At the ML-r2SCAN+rVV10 level, Y6In3Sn2Te5 (space group C2/m) shows a real part of the relative permittivity at 633 nm of 6. At the ML-r2SCAN level, Al3Pd12Zr (space group P4/mmm, #123) shows a real part of the relative permittivity at 633 nm of 5. According to ML-r2SCAN, C2SnTi3 (space group P63/mmc, #194) has a real part of the relative permittivity at 633 nm of 4. According to ML-r2SCAN, Ba2InIr2NiZr3 (space group Amm2, #38) has a real part of the relative permittivity at 633 nm of 2.